## monoclinic FeAu2(NH3)2(CN)4 [C2/c, #15]
ML-r2SCAN+rVV10 results
elastic anisotropy (universal index): 4.9